Estimated by a model fitted to DFT

zircon-type hafnium(IV) silicate, complex formed by silicon-site magnesium and hafnium-site lanthanum | ML-estimated hybrid DFT (HSE06) | pair binding energy for (La(Hf)-Mg(Si))^{-2} from La(Hf)^{-1} + Mg(Si)^{-1} (energy released on pairing) -0.12 eV
2H-tungsten(IV) sulfide (space group P6_3/mmc), complex formed by tungsten-site zirconium and sulfur-site chlorine | ML-predicted hybrid DFT (HSE06) | pair binding energy for (Cl(S)-Zr(W))^{-1} from Cl(S)^{+1} + Zr(W)^{-2} (energy released on pairing) 1.52 eV